Predictions of a model fitted to DFT (not first-principles results):

58.2HfO2-22Al2O3-19.9Ta2O5 glass (mol%) by ML-r2SCAN+rVV10 (remark: a learned potential made the glass) → energy of formation from the elements -3.37 eV/atom
amorphous Si70H23O7 at 2.255 g/cm³ by ML-r2SCAN+rVV10 (remark: a learned potential made the glass) → energy of formation from the elements -0.08 eV/atom
amorphous W60Ir28Ta8Zr4 by ML-r2SCAN meta-GGA (remark: a learned potential made the glass) → energy of formation from the elements 0.09 eV/atom
Ge36Ga7Se57 glass by ML-r2SCAN+rVV10 (remark: a learned potential made the glass) → energy of formation from the elements -0.23 eV/atom
56.2In2O3-21.9ZnO-21.9SiO2 glass (mol%) by ML-r2SCAN+rVV10 (remark: a learned potential made the glass) → energy of formation from the elements -1.95 eV/atom
amorphous Fe84Ti16 oxide by ML-r2SCAN+rVV10 (remark: a learned potential made the glass) → energy of formation from the elements -2.28 eV/atom
44.4In2O3·26.5Ga2O3·29.1ZnO glass by ML-r2SCAN+rVV10 (remark: a learned potential made the glass) → energy of formation from the elements -1.81 eV/atom
Zr0.82La0.18O1.51N0.267 glass by ML-r2SCAN+rVV10 (remark: a learned potential made the glass) → energy of formation from the elements -3.37 eV/atom